Rough figures, taken from calculations and perturbed at random

According to approximate r2SCAN, migration of the Cr interstitial in tetragonal TiSrO3 in I4/mcm (charge state +2, unpaired electrons: 4) (remark: The search reached its limit of time before it had tried every likely hop, so a lower path is likelier than usual; The lowest form's or the saddle's largest moves, in the smaller cell and then in HSE06, add up to over 0.8 Å, so HSE06's value is less sure) has a three-dimensional migration energy of 1.35 eV.
At the approximate r2SCAN level, migration of the Ge interstitial in θ-Al2O3 in C2/m (charge state 0) shows a [0 1 0] migration barrier of 0.41 eV.
At the approximate r2SCAN level, migration of the Al interstitial in rock-salt MgO in Fm-3m (charge state +1) shows a three-dimensional migration energy of 1.55 eV.
At the approximate r2SCAN level, migration of the Si interstitial in wurtzite ZnO in P63mc (charge state +4) shows a migration energy barrier E_m parallel to the (0 0 1) plane of 2.62 eV.
At the approximate HSE06 level, Si migration by the interstitial mechanism in BN in F-43m (zinc-blende, charge +2) shows a three-dimensional migration energy of 4.26 eV.
According to approximate r2SCAN, diffusion of the Ga_{Ta}-Va_{Ta} complex in rock-salt TaC in Fm-3m (remark: The lowest form has the vacancy as far from the guest as the definition allows, so they may repel, and be kept together only by the definition) has a three-dimensional migration energy of 4.42 eV.
At the approximate HSE06 level, Pt migration by the interstitial mechanism in CaF2 in Fm-3m (fluorite-type, charge 0) shows a three-dimensional migration energy of 1.3 eV.
At the approximate r2SCAN level, diffusion of the Ge_{Ti}-Va_{Ti} complex in rutile TiO2 in P42/mnm (charge state -4) shows a [0 0 1] migration barrier of 2.19 eV.
At the approximate r2SCAN level, migration of the Mo interstitial in zinc-blende GaAs in F-43m (charge state 0) (remark: If the spin changes on the way, to 4 unpaired electrons, the barrier in r2SCAN could be as low as 1.26 eV; If the spin changes on the way, to 4 unpaired electrons, the barrier in HSE06 could be as low as 1.27 eV; If the spin changes on the way, to 2 unpaired electrons, the barrier in r2SCAN in the smaller cell could be as low as 1.69 eV) shows a three-dimensional migration energy of 2.69 eV.
At the approximate r2SCAN level, S migration by the interstitial mechanism in SiC in F-43m (3C, charge 0) (remark: r2SCAN's barrier changed by +0.32 eV from the smaller supercell to the larger, so it may not be converged in the cell's size) shows a three-dimensional migration energy of 1.37 eV.
At the approximate r2SCAN level, migration of the Na interstitial in zircon-type ZrSiO4 in I41/amd (charge state +1) shows a [0 0 1] migration barrier of 0.24 eV.
According to approximate r2SCAN, migration of the Ti interstitial in rutile SnO2 in P42/mnm (charge state +4) (remark: The lowest form's or the saddle's largest moves, in the smaller cell and then in HSE06, add up to over 0.8 Å, so HSE06's value is less sure) has a [0 0 1] migration barrier of 0.58 eV.
According to approximate HSE06, migration of the Al interstitial in zinc-blende CdTe in F-43m (charge state +1) has a three-dimensional migration energy of 0.82 eV.
According to approximate r2SCAN, migration of the Cu interstitial in ordered zinc-blende SiGe in F-43m (charge state 0, unpaired electrons: 1) (remark: At the lowest form or the saddle a carrier is only weakly bound, and spreads over much of the supercell; The lowest form's or the saddle's largest moves, in the smaller cell and then in HSE06, add up to over 0.8 Å, so HSE06's value is less sure) has a three-dimensional migration energy of 0.02 eV.
According to approximate r2SCAN, migration of the Ag interstitial in β-Si3N4 in P63/m (charge state 0, unpaired electrons: 1) has a [0 0 1] migration barrier of 0.23 eV.
According to approximate r2SCAN, migration of the F interstitial in monoclinic HfO2 in P21/c (charge state -1) has a migration energy barrier E_m parallel to the (1 0 0) plane of 0.89 eV.
According to approximate r2SCAN, Sn migration by the interstitial mechanism in LiTaO3 in R3c (rhombohedral, charge +4) (remark: In r2SCAN the search met a form with two or more host atoms on other elements' sites, 2.0 eV under the path's top) has a three-dimensional migration energy of 3.76 eV.
According to approximate r2SCAN, N migration by the interstitial mechanism in HfZrO4 in Pc (ordered ferroelectric, charge -3) has a [1 0 0] migration barrier of 1.26 eV.
At the approximate HSE06 level, migration of the Si interstitial in zinc-blende ZnTe in F-43m (charge state 0) shows a three-dimensional migration energy of 1.14 eV.
At the approximate r2SCAN level, migration of the Br interstitial in rhombohedral AlLaO3 in R-3c (charge state -1) shows a three-dimensional migration energy of 1.79 eV.
According to approximate HSE06, migration of the Ag interstitial in orthorhombic Si2N2O in Cmc21 (charge state 0, unpaired electrons: 1) has a [0 0 1] migration barrier of 0.12 eV.
At the approximate r2SCAN level, As migration by the interstitial mechanism in Y3Al5O12 in Ia-3d (garnet, charge -1) (remark: In r2SCAN a form with the displaced host atom further from the guest, or the host further rearranged, lies up to 0.4 eV below the lowest compact form; The lowest form's or the saddle's largest moves, in the smaller cell and then in HSE06, add up to over 0.8 Å, so HSE06's value is less sure) shows a three-dimensional migration energy of 0.91 eV.
At the approximate HSE06 level, migration of the Zn interstitial in cuprite Cu2O in Pn-3m (charge state 0) shows a three-dimensional migration energy of 1.02 eV.